ML-r2SCAN+rVV10 gives a-HfO₂-Al₂O₃-La₂O₃ (molar ratio 63:24:13) (remark: a learned potential made the glass) an E of 128 GPa.
ML-r²SCAN predicts that amorphous Fe₆₃B₂₈Ta₉ alloy (remark: a learned potential made the glass; the modulus is about 15% above a fully relaxed glass's) has an E of 197 GPa.
ML-r2SCAN+rVV10 predicts that amorphous Si47Ca29Al24 oxide (remark: a learned potential made the glass) has an E of 77 GPa.
ML-r²SCAN gives amorphous Fe59Cr30B6Si5 (remark: a learned potential made the glass; the modulus is about 15% above a fully relaxed glass's) an E of 140 GPa.
ML-r²SCAN predicts that amorphous Ta57B43 (remark: a learned potential made the glass; the modulus is about 15% above a fully relaxed glass's) has an E of 274 GPa.
ML-r2SCAN+rVV10 predicts that a-Se₈₇Te₈As₅ (remark: a learned potential made the glass) has an E of 12.4 GPa.
ML-r²SCAN predicts that amorphous Fe₇₄Ta₁₉P₇ alloy (remark: a learned potential made the glass; the modulus is about 15% above a fully relaxed glass's) has an E of 152 GPa.
ML-r2SCAN+rVV10 predicts that a-Ga₂O₃-ZnO-MgO (molar ratio 38.9:31.9:29.2) (remark: a learned potential made the glass) has an E of 107 GPa.